In place of calculations or measurements, all entries below give a machine-learned model's estimate of what the named method would yield. Some random noise has been added.

For the NiAl(110)/BeAl2O4(100) (olivine structure) junction incorporating Cr at an areal density of 10.4 nm^-2 (remark: this method failed a lab check: a work of adhesion's change between two substrates), the separation energy per unit area (after relaxation, impurity kept on the side that minimizes the energy) at the ML-estimated r2SCAN+rVV10 level of theory is about 2.17 J/m2.
Checked the ML-estimated r2SCAN+rVV10 relaxed separation work for a layer of Au(001) on a substrate of rutile-type IrO2(110) with S at 0.56 monolayer coverage sandwiched between them (remark: this method has passed no lab check, and failed one on pairs that react) and got about 1.0 J/m2.
Turning to the Au(111)-on-rhombohedral oxyfluoride-type YOF(0001) interface carrying B at an areal density of 4.0 nm^-2 (remark: this method failed a lab check: a work of adhesion's change between two substrates), the ML-estimated r2SCAN+rVV10 impurity-modified work of separation amounts to 0.6 J/m2.
The ML-estimated r2SCAN+rVV10 functional places the interfacial work of separation for an overlayer of Sn(100) on B-type pentoxide-type Nb2O5(111) with 7.9 atoms of Mg per square nanometre at the buried interface (remark: this method failed a lab check: a work of adhesion's change between two substrates) at about 1.74 J/m².
ML-estimated r2SCAN+rVV10 predicts the relaxed work of separation for the Ru(0001)/rock salt-type NbC(001) interface after the addition of a sheet density of 2.9e14 S atoms per cm² (remark: this method has passed no lab check, and failed one on pairs that react) to be 1.7 J/m2.
This section concerns the Sb(0001)/TiSi(210) (FeB structure) interface after the addition of 5.5e14 H atoms per square centimetre (remark: not checked against measurements), whose impurity-modified work of separation in ML-estimated r2SCAN is about 0.6 J/m².
Turning to Rh(001) on A-type sesquioxide-type La2O3(0001) with Cl at an areal density of 13.1 nm^-2 trapped beneath the film (remark: not checked against measurements), the ML-estimated r2SCAN relaxed film-substrate work of separation amounts to 1.0 J/m².
ML-estimated r2SCAN puts the relaxed separation work for the Sn(100)/C54-type TiSi2(001) interface with 6.0 atoms of H per square nanometre (remark: not checked against measurements) at 0.8 J/m2.
With the ML-estimated r2SCAN functional, the relaxed separation work for a film of RuAl(110) on LaAlO3(10-14) (rhombohedral perovskite structure) with an amount of Al equivalent to 0.17 ML at the interface (remark: not checked against measurements) works out to about 1.1 J/m2.
As for an overlayer of Zn(0001) on HfSi(111) (FeB structure) with S at 1/4 monolayer coverage at the buried interface (remark: not checked against measurements), the film-substrate work of separation (including relaxation, with the impurity remaining on the surface where it is more stable) with ML-estimated r2SCAN comes out at about 0.6 J/m2.
In the case of Fe(110) in contact with rock salt-type NaCl(110) across an interface containing an amount of Cl equivalent to 0.17 ML (remark: this method failed a lab check: a work of adhesion's change between two substrates), the work of separation from ML-estimated r2SCAN+rVV10 is 0.4 J/m².
